Surrogate-model predictions

crystal & symmetry & system & theory & result \\
\hline
wurtzite GaN & - & Ta$_\text{Ga}$-Ag$_\text{Ga}$ associate & ML-predicted HSE06 & E$_{bind}$ (neutral pair from neutral constituents, positive means attraction) 5.02 eV \\
3C-SiC & F$\bar{4}$3m & Sr$_\text{C}$-Ba$_\text{Si}$ associate & surrogate HSE06 & E$_{bind}$ (Ba$_\text{Si}^{2-}$ + Sr$_\text{C}^{0}$ → (Ba$_\text{Si}$–Sr$_\text{C}$)$^{2-}$, positive means attraction) 2.17 eV \\
C & Fd-3m & Al on C's site next to interstitial F & ML-predicted HSE06 & E$_{bind}$ (Al$_\text{C}^{0}$ + F$_\text{i}^{-}$ → (Al$_\text{C}$–F$_\text{i}$)$^{-}$, positive means attraction) 1.35 eV \\
diamond-cubic Ge & - & pair made of H in an interstitial position and a substitutional vanadium impurity & ML-estimated HSE06 & E$_{bind}$ (Fermi level at the valence band maximum, positive means attraction) 0.39 eV \\
zinc-blende GaAs & - & K$_\text{Ga}$-C$_\text{As}$ associate & surrogate HSE06 & E$_{bind}$ (Fermi level at the valence band maximum, positive means attraction) 0.77 eV \\
low quartz (SiO$_{2}$) & - & Sn$_\text{Si}$-Ga$_\text{Si}$ associate & ML-predicted HSE06 & E$_{bind}$ (Ga$_\text{Si}^{0}$ + Sn$_\text{Si}^{0}$ → (Ga$_\text{Si}$–Sn$_\text{Si}$)$^{0}$, positive means attraction) 0.15 eV \\
m-HfO$_{2}$ & - & Li$_\text{i}$-Li$_\text{i}$ associate & estimated HSE06 & E$_{bind}$ (Li$_\text{i}^{-}$ + Li$_\text{i}^{+}$ → (Li$_\text{i}$–Li$_\text{i}$)$^{0}$, positive means attraction) 0.75 eV \\
zinc-blende InP & F-43m & Ca on In's site next to interstitial Ni & estimated HSE06 & E$_{bind}$ (Fermi level in the middle of the gap, positive means attraction) 0.32 eV \\
wurtzite ZnO & P63mc & C on Zn's site next to F on O's site & estimated HSE06 & E$_{bind}$ (C$_\text{Zn}^{2+}$ + F$_\text{O}^{+}$ → (C$_\text{Zn}$–F$_\text{O}$)$^{3+}$, positive means attraction) -0.21 eV \\
monoclinic ZrO$_{2}$ & P2$_{1}$/c & N$_\text{i}$-F$_\text{O}$ associate & ML-predicted HSE06 & E$_{bind}$ (F$_\text{O}^{+}$ + N$_\text{i}^{+}$ → (F$_\text{O}$–N$_\text{i}$)$^{2+}$, positive means attraction) -0.05 eV \\
α-SnO & - & Cr$_\text{i}$-As$_\text{Sn}$ associate & surrogate HSE06 & E$_{bind}$ (neutral pair from neutral constituents, positive means attraction) 1.42 eV \\
sinoite (Si$_{2}$N$_{2}$O) & - & O$_\text{N}$-Cl$_\text{O}$ associate & ML-predicted HSE06 & E$_{bind}$ (Cl$_\text{O}^{-}$ + O$_\text{N}^{+}$ → (Cl$_\text{O}$–O$_\text{N}$)$^{0}$, positive means attraction) 1.71 eV \\
2H-AlN & - & N$_\text{i}$-Li$_\text{Al}$ associate & surrogate HSE06 & E$_{bind}$ (Li$_\text{Al}^{+}$ + N$_\text{i}^{2+}$ → (Li$_\text{Al}$–N$_\text{i}$)$^{3+}$, positive means attraction) 2.9 eV \\
InGaZnO$_{4}$ (indium gallium zinc oxide) & P2/m & Cr$_\text{i}$-Vac$_\text{Zn}$ associate, an ordered alloy & estimated HSE06 & E$_{bind}$ (Vac$_\text{Zn}^{-}$ + Cr$_\text{i}^{3+}$ → (Vac$_\text{Zn}$–Cr$_\text{i}$)$^{2+}$, positive means attraction) 4.32 eV \\
HfSiO$_{4}$ & I4$_{1}$/amd & P$_\text{Hf}$-Be$_\text{Si}$ associate & ML-estimated HSE06 & E$_{bind}$ (neutral pair from neutral constituents, positive means attraction) 4.66 eV \\
HfZrO4 & Pc & Ga on Hf's site next to interstitial O, an ordered alloy & ML-estimated HSE06 & E$_{bind}$ (neutral pair from neutral constituents, positive means attraction) 0.85 eV \\